Estimates for ideal, clean interfaces

compound, functional, remark, interface separation energy [J m-2]
beryllium(0001) deposited on yttrium scandate (001), ML-r²SCAN+rVV10, this method failed a lab check: work of separation, 1.65
iron(110) deposited on scandium digermanide (021), ML-r²SCAN+rVV10, -, 3.16
LiGa(110) deposited on bismuth oxytelluride (103), ML-r²SCAN+rVV10, this method failed a lab check: work of separation, 1.16
yttrium diboride (10-10) deposited on terbium monotelluride (100), ML-r²SCAN+rVV10, -, 1.89
bcc tungsten(110) deposited on hafnium diselenide (0001), ML-r²SCAN+rVV10, this method failed a lab check: work of separation, 1.12
titanium diboride (0001) deposited on Ti3AlN(110), ML-r²SCAN+rVV10, -, 6.6
nickel monosilicide (111) deposited on CaMgC2O6(21-34), ML-r²SCAN+rVV10, this method failed a lab check: work of separation, 0.99
Zr3Al3C5(0001) deposited on titanium monosilicide (001), ML-r²SCAN+rVV10, -, 2.18